Machine-learning estimates, not calculations

Task: estimate the ML-HSE06 result for a nearest-neighbor pair of a V_Mo vacancy and Mg on the Mo site in bulk 2H-MoS2.
Answer: pair binding energy for a Fermi level at the valence band's top 2.06 eV

Q: What does ML-HSE06 give for the Si_Zn-Cu_i complex in B4 ZnO?
A: The Fermi-level-dependent binding energy at the conduction band's bottom is -0.54 eV.

Q: What does estimated HSE06 give for Ag on Si's site next to P on O's site in α-quartz SiO2 [P3221]?
A: The binding energy evaluated at mid-gap is 4.53 eV.

Task: estimate the ML-predicted HSE06 result for a Sr atom occupying a Hf site beside a P atom occupying an O site in Hf0.5Zr0.5O2 in hafnia's polar orthorhombic form, with Hf and Zr in alternate (001) planes.
Answer: charge-neutral pair binding energy 3.99 eV

Q: What does surrogate HSE06 give for the Ba_Sr-K_Sr complex in tetragonal SrTiO3?
A: The Fermi-level-dependent binding energy at mid-gap is -0.23 eV.

Q: What does ML-HSE06 give for an extra Fe atom between lattice sites in the first coordination shell of interstitial Li in rutile GeO2?
A: The binding energy associated with Fe_i(+3) + Li_i(+1) → Fe_i–Li_i(+4) is -0.85 eV.

Task: estimate the surrogate HSE06 result for iron replacing a carbon atom next to substitutional oxygen on the carbon sublattice in diamond.
Answer: Fermi-level-dependent binding energy at the conduction band's bottom 4.02 eV

Q: What does surrogate HSE06 give for the Na-on-Al substitution directly beside Zr substituting for Al in wurtzite AlN [P63mc]?
A: The neutral-state association energy is 4.23 eV.

Q: What does surrogate HSE06 give for a complex of lithium on the gallium site and oxygen on the phosphorus site in zinc-blende GaP?
A: The Fermi-level-dependent binding energy at mid-gap is 1.95 eV.

Q: What does ML-estimated HSE06 give for Mo on the Ga sublattice as a nearest neighbour of Mo substituting for Ga in β-Ga2O3?
A: The fixed-charge binding energy for Mo_Ga(+1) + Mo_Ga(+2) → Mo_Ga–Mo_Ga(+3) is -0.65 eV.

Task: estimate the ML-predicted HSE06 result for a C atom occupying a Sn site next to Ge replacing a Sn atom in litharge-type SnO.
Answer: binding energy of the neutral pair 0.12 eV

Q: What does ML-predicted HSE06 give for Sr on Ga's site next to Y on Ga's site in wurtzite GaN?
A: The binding energy for E_F pinned at mid-gap is -0.06 eV.

Task: estimate the surrogate hybrid DFT (HSE06) result for a pair made of a substitutional Be dopant and a substitutional vanadium dopant in diamond-cubic Ge [Fd-3m].
Answer: binding energy (Be_Ge′′ + vanadium_Ge• -> (Be_Ge-vanadium_Ge)′, > 0 is attractive) 0.74 eV

Q: What does ML-estimated HSE06 give for the 1NN complex of Hf on the Si sublattice with the Sc_Si substitutional defect in β-Si3N4 [P63/m]?
A: The binding energy for all-neutral constituents is 0.16 eV.

Q: What does ML-estimated HSE06 give for the Ga_As-Mg_Ga pair in zinc-blende GaAs?
A: The neutral-state association energy is 0.9 eV.

Q: What does ML-predicted HSE06 give for C replacing an Al atom paired with an extra, interstitial Cl atom in sapphire (Al2O3)?
A: The binding energy, neutral complex from neutral partners is 3.79 eV.

Task: estimate the ML-HSE06 result for the Ga_Be-H_i pair in wurtzite BeO.
Answer: binding energy (positive if they attract) (between neutral defects) 5.01 eV

Q: What does ML-estimated HSE06 give for the Cr_i-Li_i pair in silicon?
A: The binding energy of the complex formed via Cr_i(+1) + Li_i(+1) → Cr_i–Li_i(+2) is -0.17 eV.

Task: estimate the surrogate HSE06 result for Sn on the In sublattice next to an interstitial Mn atom in cubic In2O3.
Answer: binding energy for Sn_In(+1) + Mn_i(0) → Sn_In–Mn_i(+1) -0.01 eV

Q: What does ML-predicted HSE06 give for one N atom in an interstitial position with the F-on-O substitution as its nearest neighbour in rutile SnO2?
A: The binding energy (positive if they attract) (F_O(+1) + N_i(+1) → F_O–N_i(+2)) is -0.24 eV.

Task: estimate the ML-predicted HSE06 result for an interstitial Na atom immediately neighbouring an interstitial Mn atom in HfO2 [Pca21].
Answer: binding energy (positive if they attract) (Mn_i(+1) + Na_i(+1) → Mn_i–Na_i(+2)) -0.01 eV

Q: What does estimated HSE06 give for the N_O substitutional defect directly beside Mg at a site normally held by La in hexagonal La2O3?
A: The association energy for Mg_La(-1) + N_O(+2) → Mg_La–N_O(+1) is 1.02 eV.

Task: estimate the ML-HSE06 result for one Ge atom in place of a host C atom and an extra Si atom between lattice sites side by side in 4H-SiC.
Answer: defect-pair binding energy for Ge_C(0) + Si_i(-1) → Ge_C–Si_i(-1) 0.16 eV

Task: estimate the estimated HSE06 result for the nearest-neighbour pair of Ta occupying one Zr site and Be on the Zr sublattice in monoclinic ZrO2.
Answer: reaction energy gain for Be_Zr(-2) + Ta_Zr(0) → Be_Zr–Ta_Zr(-2) 0.18 eV

Task: estimate the ML-estimated HSE06 result for a complex of Be substituting for Ge and Ga in place of one Ge atom in zinc-blende SiGe [F-43m] (an ordered alloy).
Answer: defect-pair binding energy for Be_Ge(-2) + Ga_Ge(-1) + h⁺ → Be_Ge–Ga_Ge(-2) -0.22 eV

Q: What does ML-estimated HSE06 give for a complex of a single Li interstitial and an interstitial F atom at nearest-neighbour separation in rock-salt MgO?
A: The neutral binding energy is 6.12 eV.

Task: estimate the estimated HSE06 result for Cd on Ga's site next to P on In's site in CuAu-I ordered InGaAs2 (an ordered alloy).
Answer: binding energy when E_F lies at the valence band's top 0.71 eV

Q: What does estimated HSE06 give for the 1NN complex of a single C atom replacing S with a single Zn atom replacing W in bulk 2H-WS2?
A: The stabilization energy of the pair in C_S(0) + Zn_W(0) → C_S–Zn_W(0) is 0.84 eV.

Task: estimate the estimated HSE06 result for a substitutional Mo impurity at the Zn site neighboring interstitial vanadium in zinc-blende ZnS [F-43m].
Answer: binding energy (positive if they attract) (Fermi level at the valence band's top) -1.54 eV